According to ML-DFT (r2SCAN), KMg2F5 in No. 63 has a universal anisotropy index of 0.75.

According to ML-DFT (r2SCAN), YMg7 in No. 139 has a universal anisotropy index of 5.1.

At the ML-r2SCAN+rVV10 level, Ag2HgCS4 in No. 31 shows a universal anisotropy index of 0.52.

At the ML-DFT (r2SCAN) level, ordered Ba0.25Sr0.75 in No. 194 shows a universal anisotropy index of 2.16.

At the ML-DFT (r2SCAN) level, Hf3ZrZn2 in P4/mmm shows a universal anisotropy index of 1.49.

At the ML-DFT (r2SCAN) level, Rb3Gd3Zn2O8 in No. 125 shows a universal anisotropy index of 0.52.

At the ML-DFT (r2SCAN) level, La3In4Ge4 in No. 71 shows a universal anisotropy index of 1.81.

At the ML-DFT (r2SCAN) level, Pt5Zn2Sb in No. 139 shows a universal anisotropy index of 0.42.

According to ML-r2SCAN+rVV10, La7TiBi2N2 in No. 139 has a universal anisotropy index of 0.193.

According to ML-DFT (r2SCAN), Y4CoNi4Pd7 in No. 166 has a universal anisotropy index of 0.36.

At the ML-r2SCAN+rVV10 level, Y8InSe4 in No. 87 shows a universal anisotropy index of 0.82.

At the ML-r2SCAN+rVV10 level, BaMgSe2 in No. 63 shows a universal anisotropy index of 0.80.